Estimates for ideal, clean interfaces

Task: estimate the surrogate r2SCAN+rVV10 result for P6₃/mmc NiSb (0001) covered by P6₃/mmc Co (10-11).
Answer: work of separation 3.38 J/m²

Q: What does surrogate r2SCAN+rVV10 give for Fm-3m Co₂FeAl (110) covered by Cmcm ScGe₂ (021)?
A: The work of separation is 2.95 J/m².

Q: What does surrogate r2SCAN+rVV10 give for Pnma Sb₂Se₃ (100) covered by P4/mbm Mo₃B₂ (100) (remark: this method failed a lab check: work of separation)?
A: The work of separation is 2.67 J/m².

Task: estimate the surrogate r2SCAN+rVV10 result for P6₃/mmc PdTe (0001) covered by Cmcm Fe₃Al₂Si₄ (001).
Answer: work of separation 3.11 J/m²